{"formula": "LaSc2Mg6", "sg": "#191", "xc": "ML-r2SCAN", "net magnetic moment μ [μ_B/atom]": 0.00}